Compound  Method  Remark  Estimated optical gap E_opt from Tauc extrapolation [eV]
amorphous Nb57Hf32Y11 oxide  ML-r2SCAN with HSE06's shift  a learned potential made the glass; this method failed a lab check  4.32
79.8SnO2–9.3Ga2O3–10.9WO3 glass (mol%)  ML-r2SCAN with HSE06's shift  a learned potential made the glass; this method failed a lab check  2.92
71.8HfO2–14.7Al2O3–10.9La2O3–2.6Ta2O5 glass (mol%)  ML-r2SCAN with HSE06's shift  a learned potential made the glass; this method failed a lab check  5.44
TiO1.021N0.653 glass  ML-r2SCAN with HSE06's shift  a learned potential made the glass; this method failed a lab check  2.97
amorphous Al84Hf12Sr4 oxynitride with 66% N  ML-r2SCAN with HSE06's shift  a learned potential made the glass; this method failed a lab check  3.89
94.2SiO2–5.8Nb2O5 glass (mol%)  ML-r2SCAN with HSE06's shift  a learned potential made the glass; this method failed a lab check  5.26
Sr40Sb40Se20 glass  ML-r2SCAN with HSE06's shift  a learned potential made the glass; this method failed a lab check  1.35
Si5S75Te14Ge6 glass  ML-r2SCAN with HSE06's shift  a learned potential made the glass; this method failed a lab check  1.53